Surrogate-model predictions

- bixbyite In2O3 (Ia-3, cubic), Pt_i migration, q = 0: surrogate r²SCAN migration barrier 1.47 eV
- alpha-Al2O3, defect pair of Sr at the Al position and In at the Al position (SrAl–InAl): estimated HSE binding energy of the complex for In_Al^× + Sr_Al^•• → (In_Al–Sr_Al)^•• (energy cost of separating the pair) 0.15 eV
- GaN, defect pair of a Be interstitial defect and W at the Ga position (Be_i–W_Ga): surrogate HSE binding energy of the complex for W_Ga^•• + Be_i^•• → (W_Ga–Be_i)^•••• (energy cost of separating the pair) -1.65 eV
- A-type La2O3, defect pair of N at the O position and N at the O position (NO–NO): ML-HSE (remark: shallow levels aren't counted) (+2/+1) double donor level above the valence band 2.54 eV
- SiC (F-43m), Ni migration by the vacancy mechanism, 3C, on Si's site, paired with a vacancy of Si, charge 0: surrogate r²SCAN migration barrier 4.53 eV
- zinc-blende BN, defect pair of a Cl interstitial defect and S at the N position (Cl_i–S_N): ML-HSE binding energy of the complex for S_N^• + Cl_i^× → (S_N–Cl_i)^• (energy cost of separating the pair) 0.1 eV
- HfO4Zr (Pc, monoclinic), defect pair of the Zr self-interstitial and Li at the Zr position (Zr_i–Li_Zr), chemically ordered alloy: estimated HSE (remark: shallow levels aren't counted) (-2/-3) triple acceptor level below the conduction band 0.49 eV
- AlN, defect pair of Na at the Al position and Ag at the Al position (NaAl–AgAl): ML-estimated HSE (remark: shallow levels aren't counted) (-3/-4) transition level above the valence band 3.4 eV